# Surrogate-model predictions for known or invented materials

- Ba3Mg8V(PO4)8 [P-3], (02-21) surface: ML-r2SCAN ionization potential 3.08 eV
- K2Se2O7 (100) surface [C2/c, No. 15]: ML-r2SCAN ionization potential 7.22 eV
- Sr2ZrGeTe2O12 (331) surface [F-43m, No. 216]: ML-r2SCAN ionization potential 5.73 eV
- BaAl4O7 [C2/c], (111) surface: ML-r²SCAN+rVV10 ionization potential 5.66 eV
- Tl3GeTe3 (010) surface [C2/c, No. 15]: ML-r²SCAN+rVV10 ionization potential 4.52 eV
- MgTl4Te7 (101) surface [C2, No. 5]: ML-r2SCAN ionization potential 4.93 eV
- GdHfF7 (001) surface [P21, No. 4]: ML-r²SCAN+rVV10 ionization potential 10.22 eV
- NaAlO2 (10-12) surface [P63/mmc, No. 194]: ML-r2SCAN ionization potential 4.75 eV
- Nb9VO25 (101) surface [I-4, No. 82]: ML-r²SCAN+rVV10 ionization potential 7.44 eV
- NaMn2Br5 (101) surface [Pnnm, No. 58]: ML-r²SCAN+rVV10 ionization potential 6.35 eV
- W2ReO8 [Fd-3m], (100) surface: ML-r2SCAN ionization potential 6.43 eV
- Cu2ZnBSe3Cl (010) surface [Pmn21, No. 31]: ML-r2SCAN ionization potential 5.06 eV